Compound  Theory  Remark  Work of separation per unit area [J m⁻²]
orthorhombic P (010) on a cubic KBr (100) substrate  ML-r2SCAN+rVV10  this method failed a lab check  0.23
orthorhombic ZrGeTe4 (010) on a monoclinic InGa3N4 (010) [wurtzite (11-20)] substrate  ML-r2SCAN+rVV10  this method failed a lab check  0.44
P-4m2 Si3Ge(110) [diamond structure (100)] on F-43m GaP(110), fit 2  ML-r2SCAN+rVV10  this method failed a lab check  2.24
cubic FeNi3 (100) on a cubic BaSnO3 (100) substrate  ML-r2SCAN+rVV10  this method failed a lab check  2.49
orthorhombic BaNb2O6 (010) on a cubic Ti3AlN (111) substrate  ML-r2SCAN+rVV10  this method failed a lab check  2.45
Pm-3m Ca3SnO(110) on P21/m ZrS3(001)  ML-r2SCAN+rVV10  this method failed a lab check  1.21
hexagonal YB2 (10-11) on a hexagonal Tb (10-10) substrate  ML-r2SCAN+rVV10  this method failed a lab check  2.38
orthorhombic Sc2Se3 (001) on a monoclinic LaTaO4 (100) substrate  ML-r2SCAN+rVV10  this method failed a lab check  1.12
orthorhombic PdS2 (001) on a monoclinic InGa3N4 (010) [wurtzite (11-20)] substrate  ML-r2SCAN+rVV10  this method failed a lab check  0.67
trigonal BaMg2Bi2 (0001) on a cubic Sc4C3 (100) substrate  ML-r2SCAN+rVV10  this method failed a lab check  1.62
P63/mmc Ru2B3(10-12) on R-3m LaCuO2(01-12), fit 2  ML-r2SCAN+rVV10  this method failed a lab check  1.81
Pm-3m ScAl3(111) on Fm-3m Be2C(111)  ML-r2SCAN+rVV10  this method failed a lab check  1.01
orthorhombic SrCaSn (100) on a cubic TiN (100) substrate  ML-r2SCAN+rVV10  this method failed a lab check  0.74
cubic ZrIr3 (111) on a hexagonal Ru (10-11) substrate  ML-r2SCAN+rVV10  this method failed a lab check  5.91
hexagonal Zr2InN (0001) on a cubic InP (110) substrate  ML-r2SCAN+rVV10  this method failed a lab check  3.00
Fd-3m Mg2GeO4(110) on Cmcm BaCu4S3(011)  ML-r2SCAN+rVV10  this method failed a lab check  1.41